Task: estimate the ML-r2SCAN+rVV10 result for single-layer WSSe (Se side down) supported on TiN(100).
Answer: unrelaxed W_sep 0.55 J/m^2